Estimated by a model fitted to DFT

ML-predicted HSE06 predicts that the nearest-neighbour pair of the F-on-C substitution and Ag at a site normally held by C in 4H-SiC has a binding energy (positive if they attract) (Ag_C(-1) + F_C(+1) → Ag_C–F_C(0)) of 2.87 eV.
ML-estimated r2SCAN gives migration of interstitial Bi in HfSiO4 (I41/amd) (zircon-type, charge -1) a kinetic barrier to long-range diffusion of 0.54 eV.
surrogate HSE06 gives a V_O vacancy paired with a N atom at an interstitial site in alpha-quartz SiO2 (remark: shallow levels aren't counted) a 0/-1 level relative to the VBM of 5.5 eV.
surrogate HSE06 predicts that K at a Ga site next to Li on the Ga site in wurtzite GaN (remark: shallow levels aren't counted) has a -1/-2 level relative to the VBM of 1.77 eV.
ML-HSE06 hybrid DFT predicts that the complex formed by a vanadium interstitial and Si on the O site in theta-Al2O3 (remark: shallow levels aren't counted) has an ε(+1/0) − E_v of 3.78 eV.
surrogate HSE06 predicts that the Cu_Ga substitutional defect and the S_O substitutional defect on neighbouring sites in β-Ga2O3 has a defect-pair binding energy for Cu_Ga(0) + S_O(+2) → Cu_Ga–S_O(+2) of 2.4 eV.
ML-HSE06 gives C on O's site next to Ga on La's site in A-La2O3 a charge-conserving binding energy for C_O(-2) + Ga_La(0) → C_O–Ga_La(-2) of 1.15 eV.
ML-HSE06 gives a nearest-neighbor pair of a sodium interstitial and carbon in place of one sulfur atom in 2H-WS2 a binding energy (Fermi level at mid-gap) of 0.91 eV.
ML-HSE06 gives substitutional phosphorus on the nitrogen sublattice beside lithium substituting for silicon in β-Si3N4 (remark: shallow levels aren't counted) a transition level above valence band (+1/0) of 1.97 eV.
surrogate HSE06 gives the 1NN complex of a single C interstitial with substitutional Fe on the Al site in w-AlN (remark: shallow levels aren't counted) a thermodynamic charge transition level (-2/-3) from the valence band of 4.71 eV.
ML-predicted HSE06 predicts that the first-neighbour pair formed by Si on the O sublattice and the Cu interstitial in monoclinic HfO2 (remark: shallow levels aren't counted) has a position of the +5/+3 level above the VBM of 2.46 eV.
ML-estimated HSE06 gives a complex of Be substituting for B and a Cl interstitial in bulk hexagonal BN (remark: shallow levels aren't counted) a position of the 0/-2 level above the VBM of 4.55 eV.
ML-predicted HSE06 predicts that S substituting for O beside a K_Ge substitution in rutile GeO2 (P42/mnm) (remark: shallow levels aren't counted) has a (-1/-3) level measured from the valence band maximum of 2.4 eV.
ML-HSE06 gives phosphorus in place of one oxygen atom next to an extra, interstitial chromium atom in monoclinic ZrO2 (remark: shallow levels aren't counted) a transition level above valence band (+7/+5) of 1.8 eV.
ML-HSE06 predicts that the Fe_Ti-H_i complex in rutile TiO2 (remark: shallow levels aren't counted) has an energy of the +2/+1 transition above the valence band top of 0.57 eV.
estimated HSE06 gives one Si atom in place of a host Sr atom immediately neighbouring the P-on-O substitution in tetragonal SrTiO3 a binding energy at E_F = the host's own trapped hole's level of -0.06 eV.
ML-HSE06 gives a K_i interstitial beside interstitial Co in fluorite CaF2 a binding energy of the complex formed via Co_i(+2) + K_i(+1) → Co_i–K_i(+3) of -0.73 eV.
estimated HSE06 gives an extra, interstitial Li atom beside a missing S atom in zinc-blende ZnS a binding energy (positive if they attract) (v_S(+2) + Li_i(+1) → v_S–Li_i(+3)) of -0.72 eV.
surrogate HSE06 predicts that a Co atom at an interstitial site beside substitutional Se on the Si sublattice in diamond cubic Si has a binding energy (positive if they attract) (Se_Si(0) + Co_i(0) → Se_Si–Co_i(0)) of 0.63 eV.
surrogate HSE06 predicts that As_O bound to a nearest-neighbour O vacancy in the +1 charge state in bixbyite Sc2O3 has a hopping barrier for long-range diffusion of 2.34 eV.
ML-estimated r2SCAN gives Se_Si + V_Si complex in NiSi (Pnma) (orthorhombic) a diffusion barrier of 1.64 eV.
ML-estimated HSE06 predicts that Mg at a site normally held by W in the first coordination shell of Re occupying one W site in 2H-WSe2 (P63/mmc) has a fixed-charge binding energy for Mg_W(-3) + Re_W(+1) → Mg_W–Re_W(-2) of 1.3 eV.
ML-predicted HSE06 predicts that the W-on-Be substitution directly beside Ba occupying one Be site in wurtzite BeO (remark: shallow levels aren't counted) has a ε(0/-1) above the valence band maximum of 7.68 eV.
estimated HSE06 predicts that the S_Te-H_i complex in zinc-blende ZnTe has a binding energy (positive if they attract) (between neutral defects) of 0.65 eV.
ML-estimated HSE06 gives the Sr_Ga-Fe_i complex in InGaZnO4 (P2/m) (an ordered alloy) (remark: shallow levels aren't counted) a position of the +3/+2 level above the VBM of 0.35 eV.
ML-HSE06 predicts that Sb substituting for Ga adjacent to the As monovacancy in zinc-blende GaAs (F-43m) has a Fermi-level-dependent binding energy at mid-gap of 1.29 eV.
ML-HSE06 predicts that bromine replacing a selenium atom next to hafnium in place of one zinc atom in sphalerite ZnSe (remark: shallow levels aren't counted) has a transition level above valence band (+2/+1) of 1.48 eV.
ML-estimated r2SCAN predicts that Ge in interstitial configuration, q = +2 in Y3Al5O12 (garnet) has a diffusion barrier of 0.94 eV.
ML-HSE06 predicts that interstitial N next to interstitial O in germanium has a complex binding energy, N_i(+1) + O_i(0) → N_i–O_i(+1) of 1.35 eV.
estimated HSE06 gives a nearest-neighbor pair of a Be atom occupying an Y site and an As_O substitution in bixbyite Y2O3 (remark: shallow levels aren't counted) a thermodynamic charge transition level (+2/0) from the valence band of 2.56 eV.
estimated HSE06 gives the Be interstitial directly beside one K atom in place of a host B atom in cubic BAs (remark: shallow levels aren't counted) a transition level below conduction band (-1/-2) of 0.4 eV.
estimated HSE06 gives scandium in place of one indium atom next to an extra, interstitial cobalt atom in c-In2O3 (remark: shallow levels aren't counted) a ε(+3/+2) − E_V of 0.78 eV.